Estimated by a model fitted to DFT

| Formula | Space group | System | Theory | Remark | Result |
|---|---|---|---|---|---|
| diamond cubic Si | Fd-3m | In_Si-N_i pair | ML-HSE06 | shallow levels aren't counted | transition level above valence band (0/-1) 1.12 eV |
| germanium | - | indium in place of one germanium atom paired with a C_i interstitial | ML-predicted HSE06 | - | binding energy with the Fermi level at the conduction band's bottom 0.39 eV |
| monoclinic HfO2 | - | one Mo atom in place of a host Hf atom with La at a site normally held by Hf as its nearest neighbour | ML-predicted HSE06 | - | reaction energy gain for La_Hf(-1) + Mo_Hf(+2) → La_Hf–Mo_Hf(+1) 0.67 eV |
| zinc-blende GaP | - | Al_Ga-Te_P pair | ML-estimated HSE06 | - | neutral binding energy 0.01 eV |